Estimates, from a fitted model

ML-estimated Debye temperature Θ_D [K3Si4B10Pt29] = 260 kelvins
It is well established that the ML-estimated Debye temperature of Cr1.089Bi0.121Te2 is 210 K.
The ML-estimated Debye temperature of EuFe2Sb2 is of order 226 kelvin.
The ML-estimated Debye θ of AlBaP is 300 K at ambient temperature.